Estimated by a model fitted to DFT

Q: What does ML-estimated r²SCAN+rVV10 give for a film of cubic YRh₂(110) on hexagonal Co(101̄0)?
A: The work of separation is 3.36 J/m².

Task: estimate the ML-estimated r²SCAN+rVV10 result for a film of cubic ZrW₂(110) on orthorhombic ZrPtGe(100).
Answer: work of separation 4.33 J/m²